Estimates, from a fitted model

Columns: ML-estimated polycrystalline Young's modulus [GPa]; ML-estimated volume per atom [Å³ per atom]
Mn2.65Ge1.35N0.86: 177 12.50
Ta0.33Fe0.3216Co0.0134Al0.335: 247 14.34
C6H5PtO8 [P-1]: 19.2 11.45
Mn3GaO: 154 12.62
Ni4Au2Ge7: 132 15.15
Ti3Si0.91Ge0.09C2: 335 12.01
GaIrLa: 80 20.9
Al2.9285Ni1.8495Pd0.2Ru0.022: 226 13.78
Mg0.01Cd0.99: 59 21.6
NbCrZrTiC4: 426 10.75
Ga1.5In0.5Se3: 52 25.6
HfNbBiTiZrC5: 306 12.99
NbTiZrHfC4: 442 11.81
Ti2AlC0.52N0.48: 288 13.42
Y2Li2Si3C: 129 17.33
Ta9Cr6Si2Rh2: 296 14.98
Ta0.33Fe0.335Al0.3149Bi0.0201: 241 14.57
BiCoHf: 178 19.34
YB2Te2: 76 20.9
Ti0.42Rh2.58: 357 13.89
Sc6Te2O15: 228 11.58
ZnCaO2 [C2/m]: 152 12.29
Hf0.8Nb0.2B2: 539 9.68
RuSn: 177 18.12
Nb3Sc11Te24: 65 27.8
Ce3Al2 [P4_2/mnm]: 60 27.7
Nb3.68P0.32N2.68 [R-3m]: 385 11.89
Eu8Ga9.7Si36.3: 116 18.99
AuO: 58 14.35
YN1.5Mg0.5: 217 13.82
Bi2SrTe4 [I-4]: 47.6 34.3
Ti6Al1.96In0.04N: 191 15.23